Learned estimates of DFT results for possibly hypothetical materials

| Compound | Functional | Result |
|---|---|---|
| zinc-blende ZnTe(110)/orthorhombic Sb2S3(100) heterojunction | ML-r²SCAN+rVV10 with HSE06 band edges | valence-band offset (ZnTe minus Sb2S3) 0.85 eV |
| P63/m Sr3GaN3(0001) on P63/mmc MoTe2(0001) | ML-r²SCAN+rVV10 with HSE06 band edges | valence-band offset (Sr3GaN3 minus MoTe2) 0.33 eV |
| orthorhombic NaAlF4(010)/rhombohedral Al2O3(01-12) heterojunction | ML-r²SCAN+rVV10 with HSE06 band edges | valence-band offset (NaAlF4 minus Al2O3) -3.13 eV |
| cubic CdSe(110)/tetragonal Bi2O2Se(112) heterojunction, fit 2 | ML-r²SCAN+rVV10 with HSE06 band edges | valence-band offset (CdSe minus Bi2O2Se) 0.12 eV |
| rhombohedral KLaO2(10-14)/hexagonal perovskite Ba5Ta4O15(0001) heterojunction | ML-r²SCAN+rVV10 with HSE06 band edges | valence-band offset (KLaO2 minus Ba5Ta4O15) 1.29 eV |
| zircon-type HfSiO4(101)/zinc-blende ZnTe(111)A heterojunction, fit 3 | ML-r²SCAN+rVV10 with HSE06 band edges | valence-band offset (HfSiO4 minus ZnTe) -3.35 eV |
| orthorhombic ZnSiN2(010)/Cu3MoS4(110) (P-43m) heterojunction | ML-r²SCAN+rVV10 with HSE06 band edges | valence-band offset (ZnSiN2 minus Cu3MoS4) -1.24 eV |
| cubic Cu3VS4(110)/half-Heusler LiZnN(110) heterojunction | ML-r²SCAN+rVV10 with HSE06 band edges | valence-band offset (Cu3VS4 minus LiZnN) -0.43 eV |
| Pnma YScO3(100) on Pbca PdS2(001) | ML-r²SCAN+rVV10 with HSE06 band edges | valence-band offset (YScO3 minus PdS2) -1.88 eV |
| hexagonal CuScO2(11-20)/rhombohedral Bi2Te2Se(0001) heterojunction, fit 2 | ML-r²SCAN+rVV10 with HSE06 band edges | valence-band offset (CuScO2 minus Bi2Te2Se) 0.11 eV |
| orthorhombic PtF4(110)/rhombohedral CaCN2(01-12) heterojunction | ML-r²SCAN+rVV10 with HSE06 band edges | valence-band offset (PtF4 minus CaCN2) -1.31 eV |
| Fm-3m KBr(100) on P-4m2 HgCdTe2(100) [zincblende (110)], fit 3 | ML-r²SCAN+rVV10 with HSE06 band edges | valence-band offset (KBr minus HgCdTe2) -2.23 eV |
| hexagonal GaN(0001)A/ferroelectric orthorhombic HfO2(210) heterojunction | ML-r²SCAN+rVV10 with HSE06 band edges | valence-band offset (GaN minus HfO2) 1.30 eV |
| hexagonal InN(11-20)/monoclinic MgMoO4(010) heterojunction | ML-r²SCAN+rVV10 with HSE06 band edges | valence-band offset (InN minus MgMoO4) 2.13 eV |
| Fm-3m NaCl(100) on C2/c SrSiO3(10-1) | ML-r²SCAN+rVV10 with HSE06 band edges | valence-band offset (NaCl minus SrSiO3) 0.13 eV |
| cubic InP(110)/tetragonal SnO2(100) heterojunction, fit 3 | ML-r²SCAN+rVV10 with HSE06 band edges | valence-band offset (InP minus SnO2) 2.58 eV |
| monoclinic HfS3(001)/tetragonal AgLaOS(001) heterojunction, fit 3 | ML-r²SCAN+rVV10 with HSE06 band edges | valence-band offset (HfS3 minus AgLaOS) -1.35 eV |
| Fm-3m KF(100) on Fd-3m Ge(110) | ML-r²SCAN+rVV10 with HSE06 band edges | valence-band offset (KF minus Ge) -4.55 eV |
| tetragonal PdSe(100)/spinel ZnRh2O4(100) heterojunction | ML-r²SCAN+rVV10 with HSE06 band edges | valence-band offset (PdSe minus ZnRh2O4) 0.53 eV |
| rock-salt LiH(100)/orthorhombic perovskite NaMgF3(001) heterojunction | ML-r²SCAN+rVV10 with HSE06 band edges | valence-band offset (LiH minus NaMgF3) 5.04 eV |
| trigonal La2O3(0001)/cubic Si(100) heterojunction | ML-r²SCAN+rVV10 with HSE06 band edges | valence-band offset (La2O3 minus Si) -3.03 eV |
| rock-salt NiO(100)/trigonal SiO2(10-10) heterojunction | ML-r²SCAN+rVV10 with HSE06 band edges | valence-band offset (NiO minus SiO2) 1.89 eV |
| trigonal La2O2Se(01-11)/rhombohedral LaCuO2(01-12) heterojunction | ML-r²SCAN+rVV10 with HSE06 band edges | valence-band offset (La2O2Se minus LaCuO2) 0.55 eV |
| cubic CaS(100)/hexagonal AlN(10-10) heterojunction | ML-r²SCAN+rVV10 with HSE06 band edges | valence-band offset (CaS minus AlN) 0.51 eV |